Machine-learning estimates:

We ran ML-r2SCAN+rVV10 on Nb0.73Zr0.21Hf0.06O2.36 glass (remark: a learned potential made the glass) and found that its formation energy relative to the pure elements is -3.05 eV/atom.
We ran ML-r2SCAN+rVV10 on Te0.68B0.25Ge0.07 glass (remark: a learned potential made the glass) and found that its formation energy relative to the pure elements is 0.06 eV/atom.
We ran ML-r2SCAN+rVV10 on zirconium aluminum oxynitride glass (Zr0.65Al0.35O1.515N0.207) (remark: a learned potential made the glass) and found that its formation energy relative to the pure elements is -3.25 eV/atom.
We ran ML-r2SCAN meta-GGA on amorphous Mo57Ti28Co15 (remark: a learned potential made the glass) and found that its formation energy relative to the pure elements is 0.15 eV/atom.
When W0.7Si0.25N0.05 glass is calculated with ML-r2SCAN meta-GGA (remark: a learned potential made the glass), the formation energy relative to the pure elements is 0.17 eV/atom.
When amorphous Fe63B31Ta6 is calculated with ML-r2SCAN meta-GGA (remark: a learned potential made the glass), the formation energy relative to the pure elements is -0.03 eV/atom.
When Hf0.74Y0.14Ti0.12O1.93 glass is calculated with ML-r2SCAN+rVV10 (remark: a learned potential made the glass), the formation energy relative to the pure elements is -3.72 eV/atom.
We ran ML-r2SCAN+rVV10 on lanthanum aluminum hafnium oxynitride glass (La0.43Al0.35Hf0.22O0.805N0.537) (remark: a learned potential made the glass) and found that its formation energy relative to the pure elements is -2.70 eV/atom.
We ran ML-r2SCAN+rVV10 on amorphous Si53Zr47 oxide (remark: a learned potential made the glass) and found that its formation energy relative to the pure elements is -3.25 eV/atom.
When amorphous Ge47Pd5Se48 is calculated with ML-r2SCAN+rVV10 (remark: a learned potential made the glass), the formation energy relative to the pure elements is -0.14 eV/atom.
When amorphous Hf46Ba45Ti9 oxide is calculated with ML-r2SCAN+rVV10 (remark: a learned potential made the glass), the formation energy relative to the pure elements is -3.51 eV/atom.
When Te0.32Ge0.25Se0.23S0.2 glass is calculated with ML-r2SCAN+rVV10 (remark: a learned potential made the glass), the formation energy relative to the pure elements is -0.11 eV/atom.
We ran ML-r2SCAN+rVV10 on Hf0.52Ge0.3Ta0.18O2.09 glass (remark: a learned potential made the glass) and found that its formation energy relative to the pure elements is -2.98 eV/atom.
When amorphous Fe69B23Y8 is calculated with ML-r2SCAN meta-GGA (remark: a learned potential made the glass), the formation energy relative to the pure elements is 0.01 eV/atom.
We ran ML-r2SCAN+rVV10 on SnGeOx glass (Sn:Ge = 79:21) (remark: a learned potential made the glass) and found that its formation energy relative to the pure elements is -1.70 eV/atom.
We ran ML-r2SCAN+rVV10 on P0.69H0.14N0.12O0.05 glass (2.280 g/cc) (remark: a learned potential made the glass) and found that its formation energy relative to the pure elements is -0.13 eV/atom.
We ran ML-r2SCAN+rVV10 on Hf0.68Ba0.22La0.1O1.73 glass (remark: a learned potential made the glass) and found that its formation energy relative to the pure elements is -3.66 eV/atom.
We ran ML-r2SCAN+rVV10 on Ta0.84Y0.16Ox glass (remark: a learned potential made the glass) and found that its formation energy relative to the pure elements is -3.15 eV/atom.
We ran ML-r2SCAN+rVV10 on La0.82Ta0.18Ox glass (remark: a learned potential made the glass) and found that its formation energy relative to the pure elements is -3.62 eV/atom.
We ran ML-r2SCAN+rVV10 on amorphous Si78C17O5 at 2.501 g/cm³ (remark: a learned potential made the glass) and found that its formation energy relative to the pure elements is 0.05 eV/atom.
When B0.56Hf0.26Ge0.18O1.72 glass is calculated with ML-r2SCAN+rVV10 (remark: a learned potential made the glass), the formation energy relative to the pure elements is -2.69 eV/atom.
When C0.58Zn0.42 glass (2.189 g/cc) is calculated with ML-r2SCAN+rVV10 (remark: a learned potential made the glass), the formation energy relative to the pure elements is 0.36 eV/atom.
When Si0.46B0.2C0.17Ta0.17 glass (2.586 g/cc) is calculated with ML-r2SCAN+rVV10 (remark: a learned potential made the glass), the formation energy relative to the pure elements is 0.14 eV/atom.
When glassy Co0.74P0.15Mo0.06B0.05 is calculated with ML-r2SCAN meta-GGA (remark: a learned potential made the glass), the formation energy relative to the pure elements is -0.04 eV/atom.
We ran ML-r2SCAN+rVV10 on Te0.44Se0.24Ge0.23Si0.09 glass (remark: a learned potential made the glass) and found that its formation energy relative to the pure elements is -0.07 eV/atom.
We ran ML-r2SCAN+rVV10 on B0.41Si0.27Al0.18P0.14O1.78 glass (remark: a learned potential made the glass) and found that its formation energy relative to the pure elements is -2.73 eV/atom.
We ran ML-r2SCAN+rVV10 on amorphous Si53Ca30Ba17 oxynitride with 46% N (remark: a learned potential made the glass) and found that its formation energy relative to the pure elements is -2.29 eV/atom.
We ran ML-r2SCAN+rVV10 on amorphous Bi43Ba34Hf23 oxide (remark: a learned potential made the glass) and found that its formation energy relative to the pure elements is -2.48 eV/atom.
We ran ML-r2SCAN meta-GGA on glassy Al0.51B0.28Ti0.14Nb0.07 (remark: a learned potential made the glass) and found that its formation energy relative to the pure elements is -0.20 eV/atom.
When glassy Pd0.66Si0.3Ta0.04 is calculated with ML-r2SCAN meta-GGA (remark: a learned potential made the glass), the formation energy relative to the pure elements is -0.50 eV/atom.
When amorphous Si34As11Te55 is calculated with ML-r2SCAN+rVV10 (remark: a learned potential made the glass), the formation energy relative to the pure elements is 0.05 eV/atom.
When amorphous Y49Ti36W15 oxide is calculated with ML-r2SCAN+rVV10 (remark: a learned potential made the glass), the formation energy relative to the pure elements is -3.42 eV/atom.